{"compound": "cubic Laves phase PrPt2(100)/hexagonal ScB2(10-11)", "method": "ML-r2SCAN+rVV10", "d_min (film–substrate) [Å]": 2.1}